Surrogate-model predictions

surrogate r2SCAN+rVV10 run on RuB2(110)/hexagonal NbN(10-12) finished: work of separation per unit area = 4.3 J m-2
surrogate r2SCAN+rVV10 run on MnPt(001)/SrSn(111) finished: work of separation per unit area = 2.1 J m-2
surrogate r2SCAN+rVV10 run on V3B2(201)/SrTiO3(100) (remark: this method failed a lab check: work of separation) finished: work of separation per unit area = 2.3 J m-2
surrogate r2SCAN+rVV10 run on MgCu2(100)/MgAg(100) finished: work of separation per unit area = 2.3 J m-2
surrogate r2SCAN+rVV10 run on Ir3Si4(100)/δ-NbN(100) finished: work of separation per unit area = 2.4 J m-2
surrogate r2SCAN+rVV10 run on TiRe(100)/HoN(100) (remark: this method failed a lab check: work of separation) finished: work of separation per unit area = 3.1 J m-2
surrogate r2SCAN+rVV10 run on ErMg(111)/LaSn3(111) finished: work of separation per unit area = 2 J m-2
surrogate r2SCAN+rVV10 run on Be(0001)/K-ended KMgF3(001) (remark: this method failed a lab check: a work of adhesion's change between two substrates) finished: interface separation energy = 0.3 J m-2
surrogate r2SCAN+rVV10 run on Pm-3n Nb3Au(100) on Fm-3m Au(100) finished: work of separation per unit area = 3.7 J m-2
surrogate r2SCAN+rVV10 run on P-43m Cu3TaS4(100) on R-3m NaYS2(10-14) finished: work of separation per unit area = 1 J m-2
surrogate r2SCAN+rVV10 run on Zr(0001)/Si-ended V3Si(111) (remark: this method has passed no lab check, and failed one on pairs that react) finished: interface separation energy = 4 J m-2
surrogate r2SCAN+rVV10 run on P63/mmc Mg(0001) on P21212 Pd7Se4(010) finished: work of separation per unit area = 2.5 J m-2
surrogate r2SCAN+rVV10 run on I4/mmm ZrAl3(101) on P21/m HfS3(001) (remark: this method failed a lab check: work of separation) finished: work of separation per unit area = 1.7 J m-2
surrogate r2SCAN+rVV10 run on NiO(100)/Ba2ZnN2(001) finished: work of separation per unit area = 1 J m-2
surrogate r2SCAN+rVV10 run on SiC(100) (F-43m)/NaBr(100) finished: work of separation per unit area = 1.1 J m-2
surrogate r2SCAN+rVV10 run on TiAl3(001)/SrZnF4(101) (remark: this method failed a lab check: work of separation) finished: work of separation per unit area = 1.5 J m-2
surrogate r2SCAN+rVV10 run on Cu(110)/Cs2SnCl6(110) (remark: this method failed a lab check: work of separation) finished: work of separation per unit area = 0.8 J m-2
surrogate r2SCAN+rVV10 run on Pnma PdGe(011) on Pnma Ru2Si(100) finished: work of separation per unit area = 3.4 J m-2
surrogate r2SCAN+rVV10 run on MgV2O6(10-1)/SrAgP(10-10) finished: work of separation per unit area = 0.5 J m-2
surrogate r2SCAN+rVV10 run on TiSb2(112)/Pt(111) finished: work of separation per unit area = 3.3 J m-2
surrogate r2SCAN+rVV10 run on PaN(111)/Nb3Se4(11-20) finished: work of separation per unit area = 2.3 J m-2
surrogate r2SCAN+rVV10 run on Nb(110)/TiB(210) (remark: this method has passed no lab check, and failed one on pairs that react) finished: interface separation energy = 4.4 J m-2
surrogate r2SCAN+rVV10 run on Ru(10-10)/SrZnO2(100) (remark: this method failed a lab check: work of separation) finished: work of separation per unit area = 1.6 J m-2
surrogate r2SCAN+rVV10 run on Pm-3m Ti3AlC(111) on R-3m HgIn(01-12) finished: work of separation per unit area = 2.4 J m-2
surrogate r2SCAN+rVV10 run on Sc2C(0001)/AlSb(111)A (remark: this method failed a lab check: work of separation) finished: work of separation per unit area = 2 J m-2
surrogate r2SCAN+rVV10 run on Ag3PS4(100)/V2O5(001) finished: work of separation per unit area = 0.4 J m-2
surrogate r2SCAN+rVV10 run on MoSi2(110)/Bi(01-15) finished: work of separation per unit area = 1.3 J m-2
surrogate r2SCAN+rVV10 run on Ti2O3(11-20)/Nb4N5(100) finished: work of separation per unit area = 1.8 J m-2
surrogate r2SCAN+rVV10 run on F-43m TiPtGe(110) on P4/nmm LaCuOSe(100) finished: work of separation per unit area = 1.7 J m-2
surrogate r2SCAN+rVV10 run on Pb2OClF(010)/LiCl(100) finished: work of separation per unit area = 0.2 J m-2
surrogate r2SCAN+rVV10 run on Y5Si3(0001)/Sb2Te3(0001) (remark: this method failed a lab check: work of separation) finished: work of separation per unit area = 2.2 J m-2
surrogate r2SCAN+rVV10 run on LaPt2(111)/Ti2GaN(0001) finished: work of separation per unit area = 3.4 J m-2